# ML estimates for real and hypothetical materials (not simulated directly)

We ran ML-r2SCAN on the (100) surface plane of CaZn(NH₂)F₃ (Pmn2₁, no. 31) and found that its ionization energy is 5.91 eV.
When the (110) surface plane of CsTbZnSe₃ (cesium terbium zinc selenide) (Cmcm, no. 63) is calculated with ML-r2SCAN (remark: 4f levels left out), the ionization energy is 4.49 eV.
We ran ML-r2SCAN+rVV10 on the (116) surface plane of Ca₄P₂S (P4₂/nmc, no. 137) and found that its ionization energy is 3.48 eV.
We ran ML-r2SCAN+rVV10 on the (0001) surface plane of Ca₃Sr₃Bi₂N₂ (calcium strontium bismuth nitride) (P6₃/mmc, no. 194) and found that its ionization energy is 3.07 eV.
When the (001) surface plane of Ba₂GeS₄ (Pnma, no. 62) is calculated with ML-r2SCAN, the ionization energy is 4.76 eV.
When the (001) surface plane of KNaO (potassium sodium oxide) (P4/nmm, no. 129) is calculated with ML-r2SCAN, the ionization energy is 1.90 eV.
We ran ML-r2SCAN+rVV10 on the (102) surface of CuScTe2 (P-421m) and found that its ionization energy is 4.97 eV.
We ran ML-r2SCAN+rVV10 on the (001) surface plane of CsMgSe₄ (cesium magnesium selenide) (P2₁2₁2₁, no. 19) and found that its ionization energy is 4.09 eV.
When the (101̄) surface plane of MgNb₂S₄ (magnesium niobium sulfide) (Pm, no. 6) is calculated with ML-r2SCAN, the ionization energy is 4.41 eV.
When the (100) surface plane of RbNa₄Nd₃Mn₃W₃O₂₂ (P1, no. 1) is calculated with ML-r2SCAN+rVV10 (remark: 4f levels left out), the ionization energy is 4.89 eV.
We ran ML-r2SCAN on the (102) surface plane of BGaP₂ (I4̄2d, no. 122) and found that its ionization energy is 5.54 eV.
When the (100) surface of Ag2PtWS4 (P-42m) is calculated with ML-r2SCAN, the ionization energy is 4.39 eV.